A machine-learned model estimated all of the following values to approximate the stated functional; they are not calculations or measurements. Some random noise has been added.

According to surrogate HSE06, the neutral-pair binding energy for the nearest-neighbour configuration of N at an interstitial site and substitutional Li in Si (Fd-3m) equals 2.9 eV.
The binding energy (separated minus paired, all defects neutral) for one Mn atom in an interstitial position as a nearest neighbour of an extra Mn atom between lattice sites in silicon, according to surrogate HSE06, is 1.58 eV.
Entry for the Ga2V complex in Si after capturing a single C interstitial (remark: all defects neutral): surrogate HSE06 incremental interstitial binding energy = 5.4 eV.
Evaluating the total neutral-cluster binding energy for a dopant-vacancy complex of composition Be3PV in germanium with surrogate HSE06 gives 3.6 eV.
For an extra Co atom between lattice sites bound to the dopant-decorated vacancy Zn4V in germanium, we find the surrogate HSE06 interstitial detachment energy (cost of moving the added interstitial far from the cluster, all species neutral) to be 1.50 eV.
Method: surrogate HSE06; property: neutral complex binding energy; structure: the H interstitial paired with interstitial Zn at nearest-neighbour distance in SiGe (F-43m); value: about 1.2 eV.
[surrogate HSE06] The binding energy (cost of moving the two defects far apart, all species neutral) for a pair of adjacent defects in SiGe, ordered as zinc blende (the real alloy is random) comprising Zn occupying one Ge site and an extra Co atom between lattice sites is 1.6 eV.
Surrogate HSE06 predicts the binding energy (drop in energy from two distant neutral defects to one neutral pair) for B on the Ge sublattice directly beside the C_i defect in germanium to be 2.17 eV.
For a system consisting of one Zn atom in an interstitial position paired with substitutional F on the Ge site at nearest-neighbour distance in SiGe, the surrogate HSE06 neutral-pair binding energy is 3.6 eV.
If you need the neutral complex binding energy for the Y-on-Si substitution and Ta at a site normally held by Ge side by side in SiGe, surrogate HSE06 gives 3.04 eV.
In surrogate HSE06, the binding energy associated with the Mn_i defect and W on a host lattice site on neighbouring sites in germanium (remark: all defects neutral) is about 2.3 eV.
